Surrogate-model predictions

- low quartz (silica), C–Si complex (C_i–Si_i): ML-predicted HSE06 (remark: shallow levels aren't counted) (+/0) defect level above the top of the valence band 4.23 eV
- monoclinic hafnia, Sc–N complex (Sc_Hf–N_i): estimated HSE06 E_b (> 0 is attractive) for (Sc_Hf–N_i)•• from Sc_Hf′ + N_i••• 1.4 eV
- 4H-silicon carbide, C–Li complex (C_Si–Li_i): surrogate HSE06 E_b (> 0 is attractive) for (C_Si–Li_i)• from C_Si× + Li_i• 0.56 eV